Mg2Be3(PO4)3(OH)·6H2O (space group P63), (10-10) facet by ML-DFT (r2SCAN) -> ionization potential 6.74 eV
amorphous 65Nb2O5·35La2O3 by ML-r2SCAN+rVV10 (remark: a learned potential made the glass) -> E 73 GPa
bismuth sulphide (Bi2S3) (space group P21/m), 300 K by ML-r2SCAN+rVV10 -> κ_lat without phonon-isotope scattering 1.39 W/mK
Ca2CuAuP2 (space group P-6m2) by ML-DFT (r2SCAN) -> estimated band-gap energy 0.00 eV
Sr16Si12O39 (space group P1) by ML-r2SCAN+U -> conduction-band effective mass 0.84 m_e
ZnSe/In0.375Al0.3125Ga0.3125As heterojunction, strained to GaAs (001) by ML-HSE06+SOC (remark: this method failed a lab check) -> barrier height for holes going from ZnSe to In0.375Al0.3125Ga0.3125As -0.90 eV
P4/nmm BaHBr (001)/Fm-3m SrS (100) interface by ML-r2SCAN+rVV10 (remark: this method failed a lab check) -> work of separation (WoS) 0.42 J m-2
Al2Si3Ni2Ir3Pd5 (space group P4/mmm) by ML-DFT (r2SCAN) -> estimated band-gap energy 0.00 eV
Ba3MoCo2O9 (space group Cmc21) by ML-DFT (r2SCAN) -> effective mass of holes 9.2 m_e
Fe5Rh6Cu (space group P4/nmm) by ML-DFT (r2SCAN) -> plasma energy 4.93 eV
VMn (space group Imma), (015) facet by ML-DFT (r2SCAN) -> surface formation energy 2.36 J m-2
amorphous hafnium niobium aluminum oxynitride (Hf0.77Nb0.15Al0.08O1.609N0.284) by ML-DFT (r2SCAN) (remark: a learned potential made the glass) -> ε_s 21.2